Machine-learning estimates, not calculations

{"compound": "R-3 Mo3Te4(10-11) on P-31m Ta2N(10-10)", "method": "ML-predicted r2SCAN+rVV10", "work of separation [J/m²]": 2.3}
{"compound": "I41/amd Sn(110)/R-3m CuRhO2(10-14) junction", "method": "ML-predicted r2SCAN+rVV10", "remark": "this method failed a lab check: work of separation", "work of separation [J/m²]": 2.2}
{"compound": "Fm-3m Cu(110) on R-3m CsICl2(11-20)", "method": "ML-predicted r2SCAN+rVV10", "remark": "this method failed a lab check: work of separation", "work of separation [J/m²]": 1.5}
{"compound": "P6422 TaSi2(0001)/Pnma BaBr2(001) junction", "method": "ML-predicted r2SCAN+rVV10", "remark": "this method failed a lab check: work of separation", "work of separation [J/m²]": 1}
{"compound": "Fm-3m BaO(100)/Fm-3m CsH(100) junction", "method": "ML-predicted r2SCAN+rVV10", "work of separation [J/m²]": 0.3}
{"compound": "I41md NbAs(001)/Pm-3n V3Sn(100) junction", "method": "ML-predicted r2SCAN+rVV10", "work of separation [J/m²]": 4.9}
{"compound": "Pbcn Rh2S3(100)/P-43m Cu3TaTe4(100) junction", "method": "ML-predicted r2SCAN+rVV10", "work of separation [J/m²]": 0.9}
{"compound": "P-62m TaN(10-11)/Pnma SrCO3(101) junction", "method": "ML-predicted r2SCAN+rVV10", "remark": "this method failed a lab check: work of separation", "work of separation [J/m²]": 1.4}